| Crystal | Functional | Remark | Energy of formation ΔEf [eV/atom] |
|---|---|---|---|
| melt-quenched amorphous tantalum titanium phosphorus barium oxide (Ta0.6Ti0.16P0.15Ba0.09O2.285) | ML-r2SCAN+rVV10 | a learned potential made the glass | -3.03 |
| melt-quenched amorphous titanium tantalum lead oxide (Ti0.47Ta0.32Pb0.21O1.95) | ML-r2SCAN+rVV10 | a learned potential made the glass | -2.93 |
| melt-quenched amorphous magnesium silicon tungsten oxide (Mg0.61Si0.3W0.09O1.48) | ML-r2SCAN+rVV10 | a learned potential made the glass | -2.89 |
| melt-quenched amorphous TiSiHfON (17.5 at.% Ti, 11.4 at.% Si, 9.1 at.% Hf, 33.4 at.% O and 28.5 at.% N) | ML-r2SCAN+rVV10 | a learned potential made the glass | -2.41 |
| melt-quenched amorphous Si0.304C0.551N0.145:H (31 at.% H, 1.940 g/cc) | ML-r2SCAN+rVV10 | a learned potential made the glass | -0.01 |
| melt-quenched amorphous germanium zinc tin oxide (Ge0.46Zn0.38Sn0.16O1.62) | ML-r2SCAN+rVV10 | a learned potential made the glass | -1.69 |
| melt-quenched amorphous La-Ta-O (cation ratio La:Ta = 86:14) | ML-r2SCAN+rVV10 | a learned potential made the glass | -3.64 |
| melt-quenched amorphous strontium zirconium hafnium oxide (Sr0.43Zr0.41Hf0.16O1.57) | ML-r2SCAN+rVV10 | a learned potential made the glass | -3.52 |
| amorphous Al55Mg33Fe12 oxide | ML-r2SCAN+rVV10 | a learned potential made the glass | -3.01 |
| melt-quenched amorphous B:H (27 at.% H, 1.469 g/cc) | ML-r2SCAN+rVV10 | a learned potential made the glass | 0.12 |
| melt-quenched amorphous HfMgZrON (20.2 at.% Hf, 14.8 at.% Mg, 3.9 at.% Zr, 57.5 at.% O and 3.7 at.% N) | ML-r2SCAN+rVV10 | a learned potential made the glass | -3.35 |
| a-Fe-Co-Nb (35 at.% Co and 12 at.% Nb, balance Fe) | ML-r2SCAN | a learned potential made the glass | 0.09 |
| amorphous Si40N60 at 2.725 g/cm³ | ML-r2SCAN+rVV10 | a learned potential made the glass | -0.98 |
| amorphous Sn76Zn17In7 oxide | ML-r2SCAN+rVV10 | a learned potential made the glass | -1.72 |
| amorphous Co93N5H2 at 2.547 g/cm³ | ML-r2SCAN+rVV10 | a learned potential made the glass | 0.28 |
| melt-quenched amorphous HfYLaON (17.3 at.% Hf, 13.6 at.% Y, 10.3 at.% La, 35.9 at.% O and 23 at.% N) | ML-r2SCAN+rVV10 | a learned potential made the glass | -2.92 |
| a-Co-B-Mo (28 at.% B and 4 at.% Mo, balance Co) | ML-r2SCAN | a learned potential made the glass | 0.00 |
| amorphous Si95La5 oxynitride with 58% N | ML-r2SCAN+rVV10 | a learned potential made the glass | -1.81 |
| amorphous Sn52Ge24B24 oxide | ML-r2SCAN+rVV10 | a learned potential made the glass | -1.84 |
| melt-quenched amorphous Hf-Si-La-O (cation ratio Hf:Si:La = 81:12:7) | ML-r2SCAN+rVV10 | a learned potential made the glass | -3.65 |
| amorphous Mo69Ti27N4 | ML-r2SCAN | a learned potential made the glass | 0.11 |
| melt-quenched amorphous IGTO (In:Ga:Sn = 45:35:20) | ML-r2SCAN+rVV10 | a learned potential made the glass | -1.85 |
| melt-quenched amorphous zirconium indium yttrium oxide (Zr0.4In0.32Y0.28O1.7) | ML-r2SCAN+rVV10 | a learned potential made the glass | -3.17 |
| melt-quenched amorphous LaSiON (39.9 at.% La, 5.4 at.% Si, 22.4 at.% O and 32.2 at.% N) | ML-r2SCAN+rVV10 | a learned potential made the glass | -2.30 |